Estimated by a model fitted to DFT

* wurtzite gallium mononitride, defect pair of B on the Ga site and Ti on the Ga site: estimated HSE06 (remark: shallow levels aren't counted) transition level above valence band (+1/0) 2.8 eV
* monoclinic hafnium(IV) oxide, defect pair of Be on the Hf site and F on the O site: ML-estimated HSE06 (remark: shallow levels aren't counted) transition level above valence band (+1/-1) 1.13 eV
* InGaZnO4 [P2/m], Be on In's site next to Sc on Zn's site, an ordered alloy: ML-estimated HSE06 (remark: shallow levels aren't counted) transition level above valence band (+2/+1) 0.09 eV
* diamond-cubic germanium, defect pair of Cr at an interstitial site and Na at an interstitial site: ML-HSE06 (remark: shallow levels aren't counted) transition level above valence band (+2/+1) 0.35 eV
* h-boron nitride [P6₃/mmc, #194], defect pair of Nb on the B site and a N vacancy defect: ML-predicted HSE06 (remark: shallow levels aren't counted) transition level above valence band (0/-1) 4.02 eV
* theta-Al2O3 [C2/m], Br on O's site next to W on Al's site: ML-HSE06 (remark: shallow levels aren't counted) transition level above valence band (+3/+2) 2.16 eV
* HfZrO₄ (hafnium zirconate) [Pc, #7], defect pair of C on the O site and P on the Zr site, ordered alloy structure: ML-estimated HSE06 (remark: shallow levels aren't counted) transition level above valence band (-1/-3) 4.96 eV
* cubic diindium trioxide, defect pair of Li on the In site and N on the O site: surrogate HSE06 (remark: shallow levels aren't counted) transition level above valence band (+3/+1) 1.47 eV
* 4H-carborundum, defect pair of B on the Si site and In on the C site: estimated HSE06 (remark: shallow levels aren't counted) transition level above valence band (-1/-2) 2.62 eV
* monoclinic gallium sesquioxide, defect pair of Mn on the Ga site and Mn at an interstitial site: surrogate HSE06 (remark: shallow levels aren't counted) transition level above valence band (0/-1) 4 eV
* rutile TiO2 [P42/mnm], B on Ti's site next to a vacancy of O: ML-predicted HSE06 (remark: shallow levels aren't counted) transition level above valence band (+1/0) 3.29 eV
* wurtzite aluminium nitride [P6₃mc, #186], defect pair of C on the Al site and a N vacancy defect: ML-estimated HSE06 (remark: shallow levels aren't counted) transition level above valence band (+2/+1) 2.88 eV